Surrogate-model predictions

With surrogate r2SCAN+rVV10, we obtain for NiSb2 (110) (Pnnm) on SrTl (110) (Pm-3m) a work of separation of 1.57 J/m².
With surrogate r2SCAN+rVV10, we obtain for HfRu (110) (Pm-3m) on TiAlN2 (001) (P4/mmm) [rock salt (100)] a work of separation of 2.62 J/m².
With surrogate r2SCAN+rVV10, we obtain for C (0001) (P63/mmc) on CuAl (10-1) (C2/m) a work of separation of 0.37 J/m².
With surrogate r2SCAN+rVV10, we obtain for Cu (111) (Fm-3m) on Ca (100) (Fm-3m) a work of separation of 2.1 J/m².
With surrogate r2SCAN+rVV10, we obtain for MgB2 (0001) (P6/mmm) on LiZn (111) (Fd-3m) a work of separation of 3 J/m².
Calculations on Fm-3m PtIn2(110) on P63/mmc La(0001) with surrogate r2SCAN+rVV10 yield a work of separation of 2.46 J/m².
With surrogate r2SCAN+rVV10, we obtain for ZrRh3 (110) (Pm-3m) on Ti2InN (0001) (P63/mmc) a work of separation of 5.49 J/m².
Calculations on P213 PtAl(100) on Fm-3m Cu(100) with surrogate r2SCAN+rVV10 yield a work of separation of 3.25 J/m².
With surrogate r2SCAN+rVV10, we obtain for NiB (010) (Cmcm) on VB2 (10-11) (P6/mmm) a work of separation of 3.06 J/m².
With surrogate r2SCAN+rVV10, we obtain for Fm-3m NdTe(100) on Fd-3m ZrMo2(111) a work of separation of 2.46 J/m².
Calculations on B13C2 (01-12) (R-3m) on MoN (11-20) (P63mc) with surrogate r2SCAN+rVV10 yield a work of separation of 4.89 J/m².
Calculations on P4/mmm FeNi(101) on Im-3m Ir3Ge7(110) with surrogate r2SCAN+rVV10 yield a work of separation of 3.16 J/m².
With surrogate r2SCAN+rVV10, we obtain for WN (10-10) (P-6m2) on AlTi4N3 (0001) (P63/mmc) a work of separation of 4.95 J/m².
With surrogate r2SCAN+rVV10, we obtain for Pbam Y4C5(100) on Pnma MoGe2(001) a work of separation of 1.92 J/m².
With surrogate r2SCAN+rVV10, we obtain for Cmcm CaAg(010) on P6/mmm TiB2(0001) a work of separation of 2.59 J/m².
Calculations on Cmcm NbB(111) on I4/mmm Sr4As2O(101) with surrogate r2SCAN+rVV10 (remark: this method failed a lab check: work of separation) yield a work of separation of 1.62 J/m².